Surrogate-model predictions

[estimated r2SCAN+rVV10] orthorhombic FeAl3Si2(001)/hexagonal Ru(10-10): work of separation = 5 J/m²
[estimated r2SCAN+rVV10] orthorhombic ZrPtGe(001)/hexagonal ZnS(0001)A (remark: this method failed a lab check: work of separation): work of separation = 1.94 J/m²
[estimated r2SCAN+rVV10] rutile-type IrO2(110)/monoclinic Ni3Sn4(001): work of separation = 2.36 J/m²
[estimated r2SCAN+rVV10] orthorhombic ZrPtGe(100)/cubic Ge(100) (remark: this method failed a lab check: work of separation): work of separation = 3.38 J/m²
[estimated r2SCAN+rVV10] tetragonal CoPt(100)/cubic RuSe2(100) (remark: this method failed a lab check: work of separation): work of separation = 2.21 J/m²
[estimated r2SCAN+rVV10] FeB-type ZrGe(001)/rhombohedral RbHoO2(10-14) (remark: this method failed a lab check: work of separation): work of separation = 1.34 J/m²
[estimated r2SCAN+rVV10] α-Ti3SiC2(10-12)/cubic LaSe(100): work of separation = 1.61 J/m²
[estimated r2SCAN+rVV10] cubic TaC(100)/orthorhombic TiSi(210): work of separation = 1.84 J/m²
[estimated r2SCAN+rVV10] P21/c Pt5Se4(001) on P-4m2 AlInP2(112) [zincblende (110)] (remark: this method failed a lab check: work of separation): work of separation = 0.86 J/m²
[estimated r2SCAN+rVV10] 3C-Ag(100)/CaF2-type NiSi2(111): work of separation = 2 J/m²
[estimated r2SCAN+rVV10] face-centered cubic Pt(100)/rhombohedral KLaO2(10-14) (remark: this method failed a lab check: work of separation): work of separation = 1.13 J/m²
[estimated r2SCAN+rVV10] P63/mmc Zr(0001) on Fd-3m Si(100) (remark: this method failed a lab check: work of separation): work of separation = 3.61 J/m²
[estimated r2SCAN+rVV10] Co(0001)/YTaO4(010) interface (remark: this method failed a lab check: a work of adhesion's change between two substrates): work of separation = 0.95 J/m²
[estimated r2SCAN+rVV10] cubic Nb3Ge(100)/cubic Xe(111) (remark: this method failed a lab check: work of separation): work of separation = 0.24 J/m²
[estimated r2SCAN+rVV10] t-ZrO2(100)/cubic FeS2(100): work of separation = 0.52 J/m²
[estimated r2SCAN+rVV10] cubic TlBr(110)/cubic GaP(110): work of separation = 0.68 J/m²
[estimated r2SCAN+rVV10] Pnma Ni2Ge(001) on F-43m BeS(100) (remark: this method failed a lab check: work of separation): work of separation = 1.77 J/m²
[estimated r2SCAN+rVV10] face-centered cubic Pt(110)/rhombohedral RbIO3(11-20) (remark: this method failed a lab check: work of separation): work of separation = 0.93 J/m²
[estimated r2SCAN+rVV10] R-3m Sb2Te3(0001) on Fm-3m Cs2TeCl6(111): work of separation = 0.21 J/m²
[estimated r2SCAN+rVV10] hexagonal MnBi(10-10)/cubic SrCl2(111) (remark: this method failed a lab check: work of separation): work of separation = 0.36 J/m²
[estimated r2SCAN+rVV10] CuZn(110)/CaWO4(001) interface (remark: this method failed a lab check: a work of adhesion's change between two substrates): work of separation = 0.44 J/m²
[estimated r2SCAN+rVV10] Ce(001)/B-terminated HfB2(0001) interface (remark: this method has passed no lab check, and failed one on pairs that react): work of separation = 5.06 J/m²
[estimated r2SCAN+rVV10] monoclinic Nb2Se(100)/hexagonal GaN(10-10) (remark: this method failed a lab check: work of separation): work of separation = 1.57 J/m²
[estimated r2SCAN+rVV10] rutile-type RuO2(100)/cubic Cu3Au(100): work of separation = 2.16 J/m²